# Neural-network predictions for materials that may not exist

According to ML-r2SCAN+rVV10 shifted to the HSE06 gap, K7O2I3 [Cmmm, #65] has an energy at which direct absorption first reaches 10 per micrometre of 4.76 eV.
According to ML-r2SCAN shifted to the HSE06 gap, ScRa2N3 [P-1, #2] has an energy at which direct absorption first reaches 10 per micrometre of 2.43 eV.
At the ML-r2SCAN shifted to the HSE06 gap level, Mg3S3Cl4 [Cm, #8] shows an energy at which direct absorption first reaches 10 per micrometre of 5.08 eV.
At the ML-r2SCAN+rVV10 shifted to the HSE06 gap level, Ge2H9N4NaO3S [P-1, #2] shows an energy at which direct absorption first reaches 10 per micrometre of 5.44 eV.
At the ML-r2SCAN shifted to the HSE06 gap level, Ra7IrB6O18 [R-3, #148] shows an energy at which direct absorption first reaches 10 per micrometre of 4.30 eV.
At the ML-r2SCAN+U shifted to the HSE06 gap level, GeVO4 [P2/c, #13] shows an energy at which direct absorption first reaches 10 per micrometre of 3.47 eV.
According to ML-r2SCAN+rVV10 shifted to the HSE06 gap, C2H12Br4N6Zn [P-1, #2] has an energy at which direct absorption first reaches 10 per micrometre of 5.85 eV.
At the ML-r2SCAN+U+rVV10 shifted to the HSE06 gap level, MnSnHg2F8 [P-1] shows an energy at which direct absorption first reaches 10 per micrometre of 3.10 eV.
According to ML-r2SCAN shifted to the HSE06 gap, MnTiLi3N3 [R-3, #148] has an energy at which direct absorption first reaches 10 per micrometre of 2.53 eV.
At the ML-r2SCAN shifted to the HSE06 gap level, SnTlLiO4 [Imma, #74] shows an energy at which direct absorption first reaches 10 per micrometre of 4.10 eV.
According to ML-r2SCAN+rVV10 shifted to the HSE06 gap, ScTlRbCl6 [C2, #5] has an energy at which direct absorption first reaches 10 per micrometre of 2.61 eV.
According to ML-r2SCAN+rVV10 shifted to the HSE06 gap, MgCa3Ba8Te12 [P3m1, #156] has an energy at which direct absorption first reaches 10 per micrometre of 3.06 eV.
At the ML-r2SCAN+U shifted to the HSE06 gap level, GaCoSb2O8 [P-3m1, #164] shows an energy at which direct absorption first reaches 10 per micrometre of 3.73 eV.
At the ML-r2SCAN shifted to the HSE06 gap level, BaGeF6 [Cmme, #67] shows an energy at which direct absorption first reaches 10 per micrometre of 9.55 eV.
According to ML-r2SCAN shifted to the HSE06 gap, Y3LuC2Se2 [P3m1] has an energy at which direct absorption first reaches 10 per micrometre of 1.60 eV.
According to ML-r2SCAN+U shifted to the HSE06 gap, WCaGe2O6 [C2/c, #15] has an energy at which direct absorption first reaches 10 per micrometre of 2.47 eV.
According to ML-r2SCAN shifted to the HSE06 gap, Sr2VP3 [C2/c] has an energy at which direct absorption first reaches 10 per micrometre of 1.38 eV.
At the ML-r2SCAN+rVV10 shifted to the HSE06 gap level, K2S [R3, #146] shows an energy at which direct absorption first reaches 10 per micrometre of 4.08 eV.
According to ML-r2SCAN+rVV10 shifted to the HSE06 gap, CuAgCs2Cl4 [Fddd, #70] has an energy at which direct absorption first reaches 10 per micrometre of 5.40 eV.
At the ML-r2SCAN+rVV10 shifted to the HSE06 gap level, C12H15AgO4Sn [P-1, #2] shows an energy at which direct absorption first reaches 10 per micrometre of 4.67 eV.
According to ML-r2SCAN shifted to the HSE06 gap, HgIr2S4 [P21/c] has an energy at which direct absorption first reaches 10 per micrometre of 2.22 eV.
According to ML-r2SCAN+rVV10 shifted to the HSE06 gap, PaTl3Ge2Se6 [C2/m, #12] has an energy at which direct absorption first reaches 10 per micrometre of 2.29 eV.
At the ML-r2SCAN shifted to the HSE06 gap+SOC level, Bi5AuBa8 [I-4, #82] shows an energy at which direct absorption first reaches 10 per micrometre of 1.11 eV.
According to ML-r2SCAN+U shifted to the HSE06 gap, V2NiO4 [P-1, #2] has an energy at which direct absorption first reaches 10 per micrometre of 2.39 eV.